Approximate values from a learned model for real and hypothetical materials (not simulated directly)

According to ML-r2SCAN with hybrid band edges, amorphous Ta0.7Si0.3O1.43N0.61 on 4H-SiC (remark: a learned potential made the glass; this method failed a lab check) has an electron barrier of 0.13 eV.
At the ML-r2SCAN with hybrid band edges level, the 4H-SiC–amorphous Sr₀.₅Ta₀.₅O₁.₅N₀.₁₇ interface (remark: a learned potential made the glass; this method failed a lab check) shows an electron barrier of 0.14 eV.
According to ML-r2SCAN with hybrid band edges, the SiGe–amorphous Zr₀.₆Al₀.₄O₁.₈ interface (remark: a learned potential made the glass; this method failed a lab check) has an electron barrier of 1.78 eV.
According to ML-r2SCAN with hybrid band edges, after melting in r2SCAN, the 3C-SiC–amorphous Sc₀.₇Si₀.₃O₁.₆₅ interface (remark: this method failed a lab check) has an electron barrier of 2.88 eV.
At the ML-r2SCAN with hybrid band edges level, the 4H-SiC–amorphous Ta₀.₇B₀.₃Si₂.₂ interface (remark: a learned potential made the glass; this method failed a lab check) shows an electron barrier of 0.21 eV.
According to ML-r2SCAN with hybrid band edges, the 4H-SiC–amorphous Sc₀.₇Zr₀.₃O₁.₆₅ interface (remark: a learned potential made the glass; this method failed a lab check) has an electron barrier of 0.48 eV.
According to ML-r2SCAN with hybrid band edges, the silicon–amorphous Hf₀.₈Al₀.₂O₁.₃₈N₀.₃₅ interface (remark: a learned potential made the glass; this method failed a lab check) has an electron barrier of 1.19 eV.
At the ML-r2SCAN with hybrid band edges level, the 4H-SiC–amorphous SiTiO₄ interface (remark: a learned potential made the glass; this method failed a lab check) shows an electron barrier of 0.63 eV.
At the ML-r2SCAN with hybrid band edges level, the 4H-SiC–amorphous Nd₀.₈Si₀.₂O₁.₆ interface (remark: a learned potential made the glass; this method failed a lab check; 4f levels left out) shows an electron barrier of 0.69 eV.
At the ML-r2SCAN with hybrid band edges level, the gallium nitride–amorphous YLaO₃ interface (remark: a learned potential made the glass; this method failed a lab check) shows an electron barrier of 1.59 eV.
According to ML-r2SCAN with hybrid band edges, the gallium arsenide–amorphous Si₀.₇Ta₀.₃O₁.₃₁N₀.₅₆ interface (remark: a learned potential made the glass; this method failed a lab check) has an electron barrier of 1.80 eV.
According to ML-r2SCAN with hybrid band edges, the gallium nitride–amorphous Zr₀.₉La₀.₁O₁.₉₅ interface (remark: a learned potential made the glass; this method failed a lab check) has an electron barrier of 1.39 eV.
At the ML-r2SCAN with hybrid band edges level, the 4H-SiC–amorphous Tm₀.₈Y₀.₂O₁.₅ interface (remark: a learned potential made the glass; this method failed a lab check; 4f levels left out) shows an electron barrier of -0.06 eV.
According to ML-r2SCAN with hybrid band edges, the 4H-SiC–amorphous Pr₀.₅Ga₀.₅O₀.₉₁N₀.₃₉ interface (remark: a learned potential made the glass; this method failed a lab check; 4f levels left out) has an electron barrier of -0.34 eV.
At the ML-r2SCAN with hybrid band edges level, the 4H-SiC–amorphous Hf₂La₂O₇ interface (remark: a learned potential made the glass; this method failed a lab check) shows an electron barrier of 0.54 eV.
According to ML-r2SCAN with hybrid band edges, the molybdenum disulfide monolayer–amorphous HfₓTi₁₋ₓO₂ (x = 0.6) interface (remark: a learned potential made the glass; this method failed a lab check) has an electron barrier of 1.32 eV.
At the ML-r2SCAN with hybrid band edges level, amorphous Y0.6Nb0.4O1.9 on GaN (remark: a learned potential made the glass; this method failed a lab check) shows an electron barrier of 1.15 eV.
According to ML-r2SCAN with hybrid band edges, the gallium nitride–amorphous Sr₀.₉Ti₀.₁O₁.₁ interface (remark: a learned potential made the glass; this method failed a lab check) has an electron barrier of 1.26 eV.
At the ML-r2SCAN with hybrid band edges level, amorphous Ge0.7Ti0.3O2 on Si3Ge (remark: a learned potential made the glass; this method failed a lab check) shows an electron barrier of 1.08 eV.
According to ML-r2SCAN with hybrid band edges, the indium arsenide–amorphous Be₀.₅Lu₀.₅O₀.₇₆N₀.₃₃ interface (remark: a learned potential made the glass; this method failed a lab check) has an electron barrier of 3.11 eV.
According to ML-r2SCAN with hybrid band edges, the 4H-SiC–amorphous Ta₂Zr₂O₉ interface (remark: a learned potential made the glass; this method failed a lab check) has an electron barrier of 0.32 eV.
According to ML-r2SCAN with hybrid band edges, the gallium nitride–amorphous Si₀.₅Y₀.₅O₁.₅N₀.₁₇ interface (remark: a learned potential made the glass; this method failed a lab check) has an electron barrier of 2.57 eV.
According to ML-r2SCAN with hybrid band edges, the gallium nitride–amorphous Ti₀.₉P₀.₁O₂.₀₅ interface (remark: a learned potential made the glass; this method failed a lab check) has an electron barrier of 0.81 eV.
According to ML-r2SCAN with hybrid band edges, amorphous Al2Ca2O5 on Ge (remark: a learned potential made the glass; this method failed a lab check) has an electron barrier of 2.73 eV.
At the ML-r2SCAN with hybrid band edges level, amorphous Y0.9Sc0.1O1.5 on Ge (remark: a learned potential made the glass; this method failed a lab check) shows an electron barrier of 2.49 eV.
According to ML-r2SCAN with hybrid band edges, the molybdenum ditelluride monolayer–amorphous Zr₀.₈Nb₀.₂O₁.₈N₀.₂ interface (remark: a learned potential made the glass; this method failed a lab check) has an electron barrier of 0.69 eV.
According to ML-r2SCAN with hybrid band edges, the 4H-SiC–amorphous Ge₀.₆Si₀.₄O₁.₂₂N₀.₅₂ interface (remark: a learned potential made the glass; this method failed a lab check) has an electron barrier of 0.70 eV.
At the ML-r2SCAN with hybrid band edges level, the gallium antimonide–amorphous lanthanum oxide interface (remark: a learned potential made the glass; this method failed a lab check) shows an electron barrier of 2.26 eV.
At the ML-r2SCAN with hybrid band edges level, the molybdenum disulfide monolayer–amorphous Ta₂Zr₂O₉ interface (remark: a learned potential made the glass; this method failed a lab check) shows an electron barrier of 1.42 eV.
At the ML-r2SCAN with hybrid band edges level, the molybdenum diselenide monolayer–amorphous Al₀.₇Zr₀.₃O₁.₆₅ interface (remark: a learned potential made the glass; this method failed a lab check) shows an electron barrier of 1.77 eV.
At the ML-r2SCAN with hybrid band edges level, amorphous B0.8Ta0.2O1.7 on Si3Ge (remark: a learned potential made the glass; this method failed a lab check) shows an electron barrier of 1.85 eV.
According to ML-r2SCAN with hybrid band edges, the gallium nitride–amorphous Sm₀.₈Ca₀.₂O₁.₄ interface (remark: a learned potential made the glass; this method failed a lab check; 4f levels left out) has an electron barrier of 1.22 eV.